# A fitted model's guesses (not first-principles results)

compound & symmetry & system & theory & remark & result \\
\hline
cubic SrCaAu6(221) surface & Pm-3, #200 & - & ML-r²SCAN+rVV10 & - & WF 3.61 eV \\
Rb3Ca2ZnRh3F18 & P-3m1 & - & ML-r²SCAN & - & CBM effective mass 7.8 m_e \\
SiBCP & R3m & - & ML-TASK & - & estimated band gap Eg 1.22 eV \\
Mg4Ag2Sn & R-3m & - & ML-r²SCAN & - & ħω_p 5.76 eV \\
amorphous In66Ga22Zn12 oxide & - & - & ML-r²SCAN+rVV10 & a learned potential made the glass & energy of formation -1.80 eV per atom \\
cubic GeAs4Se8 & F-43m, #216 & Se_i, growth conditions most conducive to defect formation & ML-r²SCAN+rVV10 with HSE06 band edges & further charges may be stable & formation energy for EF in the middle of the band gap 1.25 eV \\
cubic Zn8Te7S & F-43m, #216 & S_i & ML-r²SCAN with HSE06 band edges & further charges may be stable & transition level ε(0/+) measured from the VBM 0.02 eV \\
tetragonal HfZrAl2Ni2Pd2(101) surface & P4/mmm, #123 & - & ML-r²SCAN & - & surface energy σ 1.85 J/m² \\
1L α-In2Se3 (octahedral In down) contacted by Pd(100) & - & - & ML-r²SCAN+rVV10 with HSE06 band edges & this method failed a lab check & Schottky barrier height for electrons -0.15 eV \\
trigonal Ba3BeGe2O6 & P-3m1, #164 & - & ML-HSE & - & high-frequency dielectric constant 3.98 \\
monoclinic Cs4Rb3As2Cl3O17 & C2, #5 & - & ML-HSE & - & estimated band gap Eg 5.38 eV \\
film of Hf(0001) on α-cristobalite-type SiO2(111) & - & - & ML-r²SCAN+rVV10 with HSE06 band edges & - & Schottky barrier height for electrons 3.68 eV \\